Estimated by a model fitted to DFT

crystal, symmetry, system, theory, remark, transition level above valence band (+1/0) [eV]
diamond cubic silicon, #227, Br_Si-Ge_Si associate, estimated hybrid DFT (HSE06), shallow levels aren't counted, 0.97
wurtzite gallium(III) nitride, -, Sc_Ga-Ta_Ga associate, surrogate hybrid DFT (HSE06), shallow levels aren't counted, 2.97